Q: What does ML-r2SCAN+rVV10 give for CuZn(110) on MgF2(110) (rutile structure) (remark: this method failed a lab check)?
A: The W_sep is 0.48 J/m².